Estimated by a model fitted to DFT

Formula & Theory & Work of separation [J m⁻²] \\
\hline
HoTl(110)/Pd(110) stack & ML-estimated r²SCAN+rVV10 & 4.1 \\
BaNbO$_3$(111)/FeCo(110) stack & ML-estimated r²SCAN+rVV10 & 3.2 \\